## (101̄2) BaGeV₂O₈ surface in #164, from the bulk band edges
ML-DFT (r2SCAN) results
E_vac − E_VBM: 7.97 eV

## (100) Ca₂Zr₃O₈ surface in #12, from the bulk band edges
ML-hybrid DFT (HSE06) results
E_vac − E_VBM: 5.31 eV

## (010) Sr₃B₂N₄ surface in #52, from the bulk band edges
ML-DFT (r2SCAN) results
E_vac − E_VBM: 2.91 eV

## (001) potassium tetrabromoaluminate surface in #14, from the bulk band edges
ML-hybrid DFT (HSE06) results
E_vac − E_VBM: 7.85 eV

## (011) Pr₃SbO₇ surface in #20, from the bulk band edges
ML-DFT (r2SCAN) results
remark: 4f levels left out
E_vac − E_VBM: 6.14 eV

## (211) Nd₂MgSe₄ surface in #227, from the bulk band edges
ML-hybrid DFT (HSE06) results
remark: 4f levels left out
E_vac − E_VBM: 6.03 eV

## (010) PbSn₆GeS₈ surface in #4, from the bulk band edges
ML-hybrid DFT (HSE06) results
E_vac − E_VBM: 5.02 eV

## Bi2ZnS4 in Fd-3m, (110) surface, from the bulk band edges
ML-r²SCAN+rVV10 results
E_vac − E_VBM: 5.62 eV

## Ca2SnS4 in P21/m, (001) surface, from the bulk band edges
ML-r²SCAN+rVV10 results
E_vac − E_VBM: 4.83 eV

## C13H32Br2N2O2 in P1, (101) surface, from the bulk band edges
ML-r²SCAN+rVV10 results
E_vac − E_VBM: 6.06 eV

## NaCoTaO4 in P-1, (010) surface, from the bulk band edges
ML-hybrid DFT (HSE06) results
E_vac − E_VBM: 5.67 eV

## (101̄) CaSi₂O₅ surface in #15, from the bulk band edges
ML-DFT (r2SCAN) results
E_vac − E_VBM: 7.12 eV

## (001) RbSmGaH₇ surface in #139, from the bulk band edges
ML-DFT (r2SCAN) results
remark: 4f levels left out
E_vac − E_VBM: 3.76 eV

## (011̄2) Li₂CeN₂ surface in #164, from the bulk band edges
ML-DFT (r2SCAN) results
E_vac − E_VBM: 3.35 eV

## Y3VO6 in R-3, (11-26) surface, from the bulk band edges
ML-DFT (r2SCAN) results
E_vac − E_VBM: 3.64 eV

## (211) barium molybdate surface in #88, from the bulk band edges
ML-DFT (r2SCAN) results
E_vac − E_VBM: 7.44 eV

## La4Ta3NbO16 in Cmc21, (010) surface, from the bulk band edges
ML-hybrid DFT (HSE06) results
E_vac − E_VBM: 7.78 eV

## (010) BaMgZnSi₂O₇ surface in #15, from the bulk band edges
ML-DFT (r2SCAN) results
E_vac − E_VBM: 6.45 eV

## (1̄21) Se₁₂H₁₀Cl₃N₂Sb surface in #2, from the bulk band edges
ML-r²SCAN+rVV10 results
E_vac − E_VBM: 5.80 eV

## (110) zinc-blende aluminum antimonide surface, from the bulk band edges
ML-DFT (r2SCAN) results
E_vac − E_VBM: 5.05 eV

## (101̄0) La₂Al₄Se₉ surface in #164, from the bulk band edges
ML-hybrid DFT (HSE06) results
E_vac − E_VBM: 6.00 eV

## (010) C₂₂H₂₄N₂O₁₈ surface in #2, from the bulk band edges
ML-hybrid DFT (HSE06) results
E_vac − E_VBM: 6.71 eV

## Zr2Be2Ru2SeO9 in I-42d, (102) surface, from the bulk band edges
ML-hybrid DFT (HSE06) results
E_vac − E_VBM: 5.82 eV

## (211̄) AuBO₃ surface in #11, from the bulk band edges
ML-hybrid DFT (HSE06) results
E_vac − E_VBM: 8.18 eV